- Ga2ZnIrZr (I-4m2, no. 119): ML-r²SCAN elastic shear modulus 45.4 GPa
- Pt3Rb2O4 (C2/c, no. 15): ML-r²SCAN+U formation energy -0.96 eV per atom
- Na3B3O7H2 (Pnma, no. 62): ML-r²SCAN static k value 5.52
- amorphous Ta63Nb11B26: ML-r²SCAN (remark: a learned potential made the glass) energy of formation -0.14 eV per atom
- interface of HgxMg1−xSe (x = 0.375) with InxAl1−xP (x = 0.5) on InP(001): ML-HSE06 with spin–orbit coupling (remark: this method failed a lab check) conduction band offset of In0.5Al0.5P with respect to Hg0.375Mg0.625Se 0.56 eV
- AlAs (F-43m), As on Al's site, in the growth that favours it most: ML-r²SCAN with HSE06 band edges (remark: further charges may be stable) formation energy ΔEf with the Fermi level at the center of the bandgap 1.44 eV
- Sr3Tl3Si29 (Cmcm): ML-r²SCAN average linear thermal expansivity at room temperature 9.6 ppm/K
- MgSr3Si3B26 (C2, no. 5), (100) surface plane, from the bulk band edges: ML-r²SCAN VBM depth below vacuum 4.40 eV
- Mn2Zn3O7 (P-1, no. 2): ML-r²SCAN+U B0 184 GPa
- non-crystalline Co6Fe3Ti: ML-r²SCAN (remark: a learned potential made the glass) volumetric mass density 8.04 g/cm^3
- Au2Sb (Cmc21): ML-r²SCAN free-carrier plasma frequency 4.70 eV
- IrAg4Mg2Ca3O13 (I41/a, no. 88): ML-HSE estimated bandgap 1.50 eV
- Li8Ti12B32I (R-3m): ML-r²SCAN B0 96 GPa
- Bi2RbCsSe4 (P-1, no. 2): ML-r²SCAN+rVV10 effective mass of holes 2.40 m_0
- β-YF3-structured YF3 (010) with a Ru (0001) overlayer: ML-r²SCAN+rVV10 with HSE06 band edges electron Schottky barrier 3.81 eV
- YBi2O3 (P-3m1, no. 164), (10-13) surface plane: ML-r²SCAN+rVV10 workfunction 3.73 eV
- Hf3Ga2O8 (P4bm, no. 100): ML-r²SCAN+U elastic shear modulus 73 GPa
- Pt (111) [Fm-3m] on a Ba3TiS5 (001) [I4/mcm] substrate: ML-r²SCAN+rVV10 with HSE06 band edges (remark: this method failed a lab check) electron Schottky barrier 1.15 eV
- Ge-Li-O glass (cation ratio Ge:Li = 52:48): ML-r²SCAN (remark: a learned potential made the glass) static relative permittivity 8.5
- crystalline HfPbC2 on amorphous ZrO2: ML-r²SCAN (remark: a learned potential made the glass) work of adhesion Wad for rigid separation 1.45 J m⁻²
- Re2Co2MgY (Imm2, no. 44), (101) surface plane: ML-r²SCAN surface energy σ 2.05 J m⁻²
- Si-Ga-O glass (cation ratio Si:Ga = 60:40): ML-r²SCAN (remark: a learned potential made the glass) static relative permittivity 5.77
- Ag(111) on CaMoO4(112) (scheelite structure): ML-r²SCAN+rVV10 (remark: this method failed a lab check) ideal work of separation (W_sep) 0.55 J m⁻²
- amorphous Si89Ga11 oxynitride with 40% N: ML-r²SCAN+rVV10 (remark: a learned potential made the glass) energy of formation -2.02 eV per atom
- C7H5AlCl2O2 (P-1, no. 2), substitutional N on the O site (NO): ML-HSE (remark: further charges may be stable) (1+/0) donor level above the valence band 0.36 eV
- Sc6Y4La2N9 (C2/m, no. 12), (001) surface plane: ML-r²SCAN workfunction 3.18 eV
- Pb2Zn2Rb3Cs (Pm, no. 6): ML-r²SCAN high-frequency relative permittivity 9.3
- TeO2 (101) [P41212] covered by Co (100) [Fm-3m]: ML-r²SCAN+rVV10 (remark: this method failed a lab check) separation work 1.45 J m⁻²
- Zr3OC2 (P63/mmc): ML-r²SCAN free-carrier plasma frequency 3.39 eV
- PtGe2Bi2S2 (P-43m): ML-r²SCAN+rVV10 (remark: without LO-TO splitting) highest-frequency Γ mode without LO–TO splitting 271 cm-1
- GaNaS2 (Pna21, no. 33), Na monovacancy (VNa): ML-r²SCAN with HSE06 band edges (remark: further charges may be stable) (0/1-) acceptor level above the valence band 0.86 eV
- AlMg9 (P-62m, no. 189): ML-r²SCAN B0 41.9 GPa